A fitted model's guesses for materials that may not exist (not calculations):

Crystal  Theory  Remark  Work of separation W_sep [J/m2]
spinel-structured ZnAl₂O₄(001) with a Pb(111) overlayer  ML-r²SCAN+rVV10  this method failed a lab check  0.44
HfO₂(001) (tetragonal zirconia type) with a Zn(0001) overlayer  ML-r²SCAN+rVV10  this method failed a lab check  0.48
V-ended A15-structured V₃Si(111) with a RuAl(110) overlayer  ML-r²SCAN+rVV10  this method failed a lab check  4.29
TiAl-ended antiperovskite-structured Ti₃AlC(111) with a Rh(111) overlayer  ML-r²SCAN+rVV10  this method failed a lab check  6.06
CoAl(110) on LaScO3(010) (orthorhombic perovskite structure)  ML-r²SCAN+rVV10  this method failed a lab check  1.44
rock salt-structured TiC(110) with an AgMg(110) overlayer  ML-r²SCAN+rVV10  this method failed a lab check  2.80
cubic perovskite-structured KMgF₃(110) with a Tl(0001) overlayer  ML-r²SCAN+rVV10  this method failed a lab check  0.32
olivine-structured Mg₂SiO₄(100) with a Ba(110) overlayer  ML-r²SCAN+rVV10  this method failed a lab check  1.00
MoSi-ended A15-structured Mo₃Si(001) with a Zn(0001) overlayer  ML-r²SCAN+rVV10  this method failed a lab check  2.59
MoSi-ended A15-structured Mo₃Si(001) with a Pt(111) overlayer  ML-r²SCAN+rVV10  this method failed a lab check  4.65
anti-rutile-structured Ti₂N(110) with a Ni(111) overlayer  ML-r²SCAN+rVV10  this method failed a lab check  3.84
Ta(110) on KTaO3(110) (cubic perovskite structure)  ML-r²SCAN+rVV10  this method failed a lab check  2.04